Machine-learning estimates for materials that may not exist:

Crystal	Space group	Case	Theory	Remark	Result
BiKTe2	R-3m, #166	-	ML-r²SCAN	-	isotopically pure average lattice thermal conductivity at 300 K (r2SCAN, BTE) 1.32 W/(m·K)
As2LaN3	P2_1/m, #11	-	ML-r²SCAN	-	formation enthalpy -0.52 eV per atom
SiSe2	Ibam	P on Si's site, in the growth that favours it most	ML-r2SCAN+rVV10 with HSE06 band edges	further charges may be stable	formation energy ΔEf with the Fermi level at the center of the bandgap 0.92 eV
La23Ti	P63/mcm	-	ML-r²SCAN	-	B0 23.8 GPa
BaNb4O6 (100) on top of cubic HfO2 (110)	-	-	ML-r2SCAN+rVV10 with HSE06 band edges	this method failed a lab check	n-type Schottky barrier 1.58 eV
BiY2Zr2	P4/mbm, #127	Bi_Zr–Zr_Bi double antisite, charge: 0	ML-r²SCAN	-	site-exchange energy for two neighboring atoms 1.22 eV
Mg (0001)/Al2O3 (100) (β-gallia structure)	-	-	ML-r2SCAN+rVV10 with HSE06 band edges	-	n-type Schottky barrier 2.04 eV
amorphous Ge12Se77Te11	-	-	ML-r2SCAN+rVV10	a learned potential made the glass	formation energy E_f -0.01 eV per atom